Values estimated by a neural network for materials that may not exist (not calculations).

When AgAu₄P₅ (C222₁, No. 20) is calculated with ML-HSEsol (remark: without LO-TO splitting), the highest zone-center phonon frequency is 509 cm-1.
We ran ML-r²SCAN on Ir₂ZnIn (Fm3̄m, No. 225) and found that its shear modulus is 87 GPa.
When KCoB3O6 (C2221) is calculated with ML-r²SCAN, the static dielectric constant is 5.41.
When glassy Ge₃₀S₇₀ is calculated with ML-r2SCAN+D3 (remark: a learned potential made the glass), the predicted gap without tail states is 2.40 eV.
We ran ML-r2SCAN+U on Ba₂Al₂O₅ (Cccm, No. 66) and found that its predicted band gap is 3.85 eV.
When TaWMoMn (I4̄m2, No. 119) is calculated with ML-r²SCAN, the phonon-limited resistivity at 300 K is 14.7 μΩ cm.
When the Y₆Sc₂Ge₃PdPt(101̄1) surface (P3̄, No. 147) is calculated with an ML model of the study of adsorption in HSE06+D4 (starting from r2SCAN+rVV10's structures), the adsorption energy of S by HSE06+D4 is -3.82 eV.
When Ti3SiC (Pm-3m) is calculated with ML-r²SCAN, the predicted band gap is 0.00 eV.